# Predictions of a model fitted to DFT for real and hypothetical materials (not calculations)

Compound, Symmetry, System, Theory, Remark, Result
MoNi4/diamond(001) Schottky contact, -, -, ML-r2SCAN with HSE06 band edges, this method failed a lab check, electron barrier 4.4 eV
Br3 Co9 Ga8 Sb5, No. 12, -, ML-r2SCAN, -, formation energy -0.2 eV/atom
Ag1 N13 P4 W3, No. 12, (101) face, an ML model of the study of adsorption in HSE06 (starting from r2SCAN's structures), -, adsorption energy of NH3 by HSE06 -1.5 eV
lanthanum ruthenium aluminum germanide (La2Ru4AlGe3), No. 115, -, ML-r2SCAN, -, shear modulus 49 GPa